Machine-learning estimates, not calculations

| Crystal | Method | Remark | Work of separation [J/m²] |
|---|---|---|---|
| P-3m1 SiTe2(0001) on I4/mmm WSi2(110) | surrogate r²SCAN+rVV10 | - | 1.5 |
| NaYS2(10-11) (R-3m) covered by Zn(10-10) (P63/mmc) | surrogate r²SCAN+rVV10 | this method failed a lab check: work of separation | 0.6 |
| ScAl3(111) (Pm-3m) covered by Mo3Si(100) (Pm-3n) | surrogate r²SCAN+rVV10 | - | 3.5 |
| VB(010) (Cmcm) covered by Mo5Si3(100) (I4/mcm) | surrogate r²SCAN+rVV10 | - | 4.8 |
| Fm-3m Ag(111) on R-3m ScAlCO(01-12) | surrogate r²SCAN+rVV10 | this method failed a lab check: work of separation | 1 |
| YbSi2(10-11) (P6/mmm) covered by LaCuO3(11-20) (R-3c) | surrogate r²SCAN+rVV10 | - | 3.8 |
| SiO2(101) (I-42d) covered by WC(11-20) (P-6m2) | surrogate r²SCAN+rVV10 | this method failed a lab check: work of separation | 2.6 |
| SnS(100) (Pnma) covered by Na2Te(110) (Fm-3m) | surrogate r²SCAN+rVV10 | - | 0.3 |
| ZnS(111)A (F-43m) covered by CaWO4(112) (I41/a) | surrogate r²SCAN+rVV10 | - | 0.7 |
| Ba2ZnAs2(010) (Ibam) covered by RbCl(100) (Fm-3m) | surrogate r²SCAN+rVV10 | - | 0.6 |
| Pbcn V2C(111) on P42/mnm MgSb2O6(001) | surrogate r²SCAN+rVV10 | this method failed a lab check: work of separation | 4.9 |
| Al(111) on Ta-ended TaN(0001) (ε-TaN structure) | surrogate r²SCAN+rVV10 | this method has passed no lab check, and failed one on pairs that react | 4.5 |
| SrCN2(01-12) (R-3m) covered by LiPb(11-20) (R-3m) | surrogate r²SCAN+rVV10 | this method failed a lab check: work of separation | 0.5 |
| Co2FeAl(110) (Fm-3m) covered by AuZn(111) (Pm-3m) | surrogate r²SCAN+rVV10 | - | 2.8 |
| CaPtF6(01-12) (R-3) covered by Co2FeAl(110) (Fm-3m) | surrogate r²SCAN+rVV10 | this method failed a lab check: work of separation | 1.1 |
| LiI(100) (Fm-3m) covered by Te(10-10) (P3121) | surrogate r²SCAN+rVV10 | - | 0.2 |